A fitted model's guesses for possibly hypothetical materials (not first-principles results).

Calculations on monoclinic Ag₆Ba₁₄Te₂Se₁₅ in Pm with ML-r²SCAN+rVV10 yield a predicted VBM–CBM gap of 1.66 eV.

With ML-r²SCAN+U+rVV10, we obtain for Cu(HSO4)2 in P-1 a predicted VBM–CBM gap of 2.45 eV.

Calculations on TiGe2O6 in Pbcn with ML-DFT (r2SCAN) yield a predicted VBM–CBM gap of 2.98 eV.

Calculations on Rb2CaH in C2/m with ML-r²SCAN+rVV10 yield a predicted VBM–CBM gap of 0.00 eV.

With ML-DFT (r2SCAN), we obtain for hexagonal intermetallic MgSc₃Ti₈Cu₂₄ in P6̄2m a predicted VBM–CBM gap of 0.00 eV.

Calculations on Cd8Si3SnO16 in Cc with ML-r²SCAN+rVV10 yield a predicted VBM–CBM gap of 1.79 eV.

Calculations on trigonal GaSi₂O₈V in P3₂ with ML-r²SCAN+rVV10 yield a predicted VBM–CBM gap of 3.49 eV.

Calculations on Na6Zn6Cd3OsO15 in P-1 with ML-DFT (r2SCAN) yield a predicted VBM–CBM gap of 0.23 eV.